1. Cs8KYZr3As8 (C2), at 300 K: ML-r2SCAN+rVV10 lattice thermal conductivity κ_l in the absence of isotopic disorder 0.4 W/(m K)
2. a-Si0.67Al0.23B0.1O1.835: ML-r2SCAN with HSE06's shift (remark: a learned potential made the glass; this method failed a lab check) predicted optical gap E_opt from Tauc extrapolation 7.0 eV
3. Sr2MgBiSb (Cmc2_1), Mg-site Ni (Ni_Mg): ML-HSE06 (remark: further charges may be stable) E(0/-) - E_VBM 0.5 eV
4. MgCoAs2O7 (P2_1/c): ML-r2SCAN+U electron effective mass m* 0.4 m_0
5. amorphous Al74Zr11Ti9B6 oxide: ML-r²SCAN (remark: a learned potential made the glass) static k value 11
6. Ti4AlC2Sb (P-6m2): ML-r²SCAN bare plasma frequency ω_pl 4.0 eV
7. Rb2ZrBiBO6 (C2/m): ML-r²SCAN (remark: without LO-TO splitting) ω_max(Γ) 1152 cm^-1
8. Ca2Ta2O7 (C2/m): ML-r²SCAN ε_s 9
9. Ag(Hg) alloy at 450 K: ML-r²SCAN grain boundary segregation free energy -0.1 eV
10. Ca6MgInCo8Ir8 (R3m): ML-r²SCAN bare plasma frequency ω_pl 2.3 eV
11. SrAgP (P6_3/mmc), (10-11) facet, from the bulk band edges: ML-HSE06 IP 2.3 eV
12. AlGaN (Al content 87.5%)/InGaN (In content 12.5%) heterojunction, coherently strained to (0001)-oriented GaN: ML-HSE06 + SOC (remark: this method failed a lab check) conduction-band edge of In0.125Ga0.875N above that of Al0.875Ga0.125N -1.5 eV
13. a-Ge44Se23Si33: ML-r2SCAN+rVV10 (remark: a learned potential made the glass) mass per unit volume 4.2 g/cc
14. ScLuSe2 (R-3m): ML-r2SCAN+rVV10 predicted band gap 0.0 eV
15. Cd4Te3S (Pmm2), Cd-site Er (Er_Cd): ML-HSE06 (remark: further charges may be stable; 4f levels left out) E(+/0) - E_VBM 1.3 eV
16. LiMgVO4 (R-3), at 300 K: ML-r2SCAN+U lattice thermal conductivity κ_l in the absence of isotopic disorder 6 W/(m K)